Estimated by a model fitted to DFT

With ML-estimated HSE06, we obtain for a nearest-neighbor pair of Zn in place of one Al atom and a Nb atom occupying an Al site in wurtzite AlN (space group P63mc) (remark: shallow levels aren't counted) a 0/-1 charge-state transition energy above the VBM of 4.42 eV.